Surrogate-model predictions

| formula | space group | system | theory | result |
|---|---|---|---|---|
| BAs | - | Be on B moving with a neighbouring V_B, q = -4, zinc-blende | ML-predicted HSE06 | energy barrier for diffusion (excluding formation) 3.44 eV |
| fluorite CaF2 | - | mobile interstitial Sn carrying total charge +4 | ML-predicted r2SCAN | migration enthalpy 2.68 eV |
| polar orthorhombic HfO2 | - | substitutional Cd on the Hf sublattice diffusing with a Hf vacancy in the -6 charge state | ML-HSE06 | rate-limiting migration barrier 2.41 eV |
| β-Si3N4 | - | vacancy-mediated P_N (V_N partner) with charge -1 | ML-estimated r2SCAN | energy barrier for diffusion (excluding formation) 4.8 eV |
| ZnO | P63mc | Ti in interstitial configuration, q = +4, wurtzite | surrogate r2SCAN | energy barrier for diffusion (excluding formation) 1.47 eV |
| fcc Ni | - | Ba(Ni) diffusing via V(Ni) | surrogate r2SCAN | migration barrier 1.9 eV |
| α-Al2O3 | - | Zn interstitial in the 0 charge state | estimated r2SCAN | rate-limiting migration barrier 1.32 eV |
| ZrO2 | - | O-site As with an adjacent O vacancy in the +1 charge state, tetragonal | estimated HSE06 | migration barrier 2.23 eV |
| zinc-blende CdTe | - | S on interstitial sites with charge 0 | estimated r2SCAN | migration barrier 0.55 eV |
| TaC | Fm-3m | Pt on the Ta site paired with a Ta vacancy, rock-salt | ML-predicted r2SCAN | energy barrier for diffusion (excluding formation) 4.55 eV |
| wurtzite GaN | - | +2 state of S on interstitial sites | surrogate HSE06 | migration barrier 1.38 eV |
| SiC | - | vacancy-mediated K_Si (V_Si partner) in charge state +1, 4H | estimated HSE06 | migration barrier 5.01 eV |